However they are worded, all statements below give machine-learned estimates of the named method's results, not calculations or measurements. Some random noise has been added.

[ML-estimated r2SCAN] The dopant segregation energy (best interface site relative to the semiconductor interior, negative if the interface is preferred) for an interface between YGe and Si(001) containing a single hafnium interstitial (remark: an idealized interface) is about -2.3 eV.
Q: What is the ML-estimated r2SCAN relaxed separation work (lower of the values for leaving the impurity on the film or on the substrate) for In2O3(110) (bixbyite structure) covered first with 1 ML of boron and then with Sc(0001) (remark: not checked against measurements)? A: 4.14 J/m2.
Density functional theory with ML-estimated HSE06 puts the Eb (neutral defects, energy released on pairing) for Zr on Al's site next to interstitial Sc in wurtzite AlN (P63mc) at 0.3 eV.
Estimated binding energy (positive if they attract) (between neutral defects) for a defect pair of interstitial silver and aluminum-site titanium (Ag_i–Ti_Al) in θ-Al2O3 (ML-estimated HSE06): 0.3 eV.
Our ML-estimated HSE06 estimate of the interstitial binding energy (relative to the existing neutral cluster and a distant neutral interstitial, positive if bound) for Ge containing the Pd_i defect attached to a complex of one vacancy and two Sn on adjoining lattice sites is 2.9 eV.
In this work, the segregation energy (minimum dopant energy over interface sites minus its energy within the semiconductor) for beryllium on a host lattice site at the junction of NbIr and Si(001) (remark: an idealized interface) at the ML-estimated r2SCAN level is about -2.5 eV.
The table lists the ML-estimated HSE06 Eb (isolated defects minus complex) for neutral defects for the Au-Be pair (Au_Si–Be_Si) in Si (silicon) as 1.28 eV.
Question: For Pb(111) bonded to B-terminated ZrB2(0001) (aluminium diboride structure) with fluorine at a dose of 7.7e14 cm^-2 in between (remark: this method has passed no lab check, and failed one on pairs that react), what is the work of adhesion (energy per area to part the interface into relaxed surfaces, leaving the impurity where the energy is lower) in ML-estimated r2SCAN+rVV10? Answer: about 1.3 J/m2.
If you need the binding energy of the complex (neutral pair from neutral constituents, positive = bound) for the vacancy–lithium complex (V_Zn–Li_i) in cubic zinc selenide, ML-estimated HSE06 gives about 3.3 eV.
Density functional theory with ML-estimated HSE06 puts the binding energy (positive if they attract) (between neutral defects) for an arsenic dopant on an oxygen site paired with a nitrogen dopant on an oxygen site in beta-Ga2O3 at 0.4 eV.
For the magnesium-sodium pair (Mg(Si)–Na(Si)) in Si-I, the ML-estimated HSE06 binding energy (positive if they attract) (between neutral defects) is 1.8 eV.
